{"compound": "interface between CuZn(110) and MoB(110)", "method": "ML-r²SCAN+rVV10", "remark": "this method failed a lab check", "separation work [J/m²]": 3.11}
{"compound": "glassy Si26N25H49 (2.139 g/cc)", "method": "ML-r²SCAN+rVV10", "remark": "a learned potential made the glass", "E_form [eV/atom]": -0.51}